Estimates from a network trained on simulations for materials that may not exist

When Dy6SiAl2 [Immm, #71] is calculated with ML-DFT-r2SCAN, the atomisation energy per atom is 4.5 eV per atom. We ran ML-r²SCAN+U on ZrMn3O8 [P63mc, #186] (at 300 K) and found that its coherence contribution to lattice thermal conductivity in percent is 2.